Surrogate-model predictions

ML-estimated r²SCAN+rVV10 gives a film of bcc Cs (110) on tetragonal HfH2 (101) a work per unit area to separate the interface into two free surfaces of 0.48 J m-2.
ML-estimated r²SCAN+rVV10 predicts that a film of CaF2-type NiSi2 (110) on cubic HfRu (100) has a work per unit area to separate the interface into two free surfaces of 4.29 J m-2.
ML-estimated r²SCAN+rVV10 predicts that a film of orthorhombic LaYO3 (110) on tetragonal ZnSiAs2 (100) has a work per unit area to separate the interface into two free surfaces of 1.01 J m-2.
ML-estimated r²SCAN+rVV10 gives a film of cubic BaO (100) on cubic CsH (100) a work per unit area to separate the interface into two free surfaces of 0.25 J m-2.
ML-estimated r²SCAN+rVV10 gives Pm-3n Nb3Au(100) on Fm-3m CaF2(110) (remark: this method failed a lab check: work of separation) a work per unit area to separate the interface into two free surfaces of 1.11 J m-2.
ML-estimated r²SCAN+rVV10 predicts that a film of tetragonal FePt (001) on α-Co2Si (001) has a work per unit area to separate the interface into two free surfaces of 4.21 J m-2.
ML-estimated r²SCAN+rVV10 gives a film of hexagonal MoP (10-11) on orthorhombic Hf3AlN (010) a work per unit area to separate the interface into two free surfaces of 5.01 J m-2.
ML-estimated r²SCAN+rVV10 predicts that a film of hexagonal MgB2 (10-10) on wurtzite-derived Mg2PN3 (100) (remark: this method failed a lab check: work of separation) has a work per unit area to separate the interface into two free surfaces of 2.8 J m-2.
ML-estimated r²SCAN+rVV10 gives a film of orthorhombic Zr2Se (100) on orthorhombic Na2S5 (011) (remark: this method failed a lab check: work of separation) a work per unit area to separate the interface into two free surfaces of 1.96 J m-2.
ML-estimated r²SCAN+rVV10 predicts that Fdd2 Y3Ge5(011) on P4/mmm NbIr(100) has a work per unit area to separate the interface into two free surfaces of 3.5 J m-2.
ML-estimated r²SCAN+rVV10 predicts that Pm-3m ZrRh3(110) on I4/m Zr5Te4(100) has a work per unit area to separate the interface into two free surfaces of 3.45 J m-2.
ML-estimated r²SCAN+rVV10 predicts that the TiN (001)/KCl (001) (rock salt type) interface (remark: this method failed a lab check: a work of adhesion's change between two substrates) has a reversible work per unit area to separate the interface into two free surfaces of 0.34 J m-2.
ML-estimated r²SCAN+rVV10 predicts that a film of hexagonal ZnO (10-10) on TiO2 (112) [I4_1/amd] has a work per unit area to separate the interface into two free surfaces of 0.97 J m-2.
ML-estimated r²SCAN+rVV10 predicts that a film of B2 LiTl (110) on tetragonal Fe2B (101) has a work per unit area to separate the interface into two free surfaces of 2.06 J m-2.
ML-estimated r²SCAN+rVV10 gives a film of cubic Ge (100) on cubic RbBr (110) a work per unit area to separate the interface into two free surfaces of 0.41 J m-2.
ML-estimated r²SCAN+rVV10 predicts that R-3m PdCoO2(01-12) on R-3m CuAlO2(11-20) (remark: this method failed a lab check: work of separation) has a work per unit area to separate the interface into two free surfaces of 1.36 J m-2.
ML-estimated r²SCAN+rVV10 gives a film of tetragonal CoSn2 (101) on cubic LaNi2 (100) a work per unit area to separate the interface into two free surfaces of 2.43 J m-2.
ML-estimated r²SCAN+rVV10 predicts that Pm-3n Mo3Ga(110) on Pm-3m TaIr3(100) has a work per unit area to separate the interface into two free surfaces of 5.59 J m-2.
ML-estimated r²SCAN+rVV10 predicts that a film of rhombohedral Sb2Te2Se (0001) on cubic InP (111)A has a work per unit area to separate the interface into two free surfaces of 0.32 J m-2.
ML-estimated r²SCAN+rVV10 predicts that a film of body-centered cubic V (100) on orthorhombic Nb2C (201) has a work per unit area to separate the interface into two free surfaces of 5.35 J m-2.
ML-estimated r²SCAN+rVV10 predicts that Fm-3m Au(110) on Pm-3m CuAu3(110) has a work per unit area to separate the interface into two free surfaces of 2.97 J m-2.
ML-estimated r²SCAN+rVV10 gives a film of hexagonal Ti (0001) on spinel MgSc2S4 (100) (remark: this method failed a lab check: work of separation) a work per unit area to separate the interface into two free surfaces of 2.28 J m-2.
ML-estimated r²SCAN+rVV10 predicts that the AgMg (110)/MgF2 (100) (rutile type) interface (remark: this method failed a lab check: a work of adhesion's change between two substrates) has a reversible work per unit area to separate the interface into two free surfaces of 0.43 J m-2.
ML-estimated r²SCAN+rVV10 predicts that a film of tetragonal Nb4O5 (201) on rhombohedral Sr2NBr (0001) (remark: this method failed a lab check: work of separation) has a work per unit area to separate the interface into two free surfaces of 0.45 J m-2.